Surrogate-model predictions

{"formula": "wurtzite ZnO", "sg": "P63mc", "case": "nearest-neighbor pair of substitutional P on the Zn sublattice and Fe at a Zn site", "xc": "ML-estimated HSE06", "remark": "shallow levels aren't counted", "+4/+3 level, VBM-referenced [eV]": 0.42}